# A fitted model's guesses for possibly hypothetical materials (not simulated directly)

ML-DFT (r2SCAN) gives yttrium/diamond(110) an energy per unit interface area of 2.62 J/m^2. ML-hybrid DFT (HSE06) predicts that Ga3In2As3Se3 (space group Pmm2) has an estimated E_gap of 1.12 eV. ML-DFT (r2SCAN) gives amorphous Al–Sb–Te–Se (22 at.% Al, 5 at.% Sb, 33 at.% Te and 40 at.% Se) (remark: a learned potential made the glass) an ε(0) of 17.7. ML-RPBE gives the Ga2Fe5Mn5(100) surface (space group Cm) a DFT-RPBE adsorption energy E_ads of O of -0.99 eV. ML-DFT (r2SCAN) predicts that Te at infinite dilution in body-centered cubic Mo has an enthalpy of dissolution of the solute from its elemental form of 1.59 eV. ML-DFT (r2SCAN) predicts that Ga at infinite dilution in Y (space group Im-3m) has an enthalpy of dissolution of the solute from its elemental form of -0.94 eV. ML-r²SCAN with HSE06's shift predicts that amorphous SiAlON (26.5 at.% Si, 9.8 at.% Al, 55.4 at.% O and 8.3 at.% N) (remark: a learned potential made the glass; this method failed a lab check) has an estimated optical gap E_opt from Tauc extrapolation of 6.11 eV. ML-DFT (r2SCAN) predicts that Al4Cu4Bi2Pm (space group I4/mmm) has a r2SCAN plasma frequency of 4.57 eV.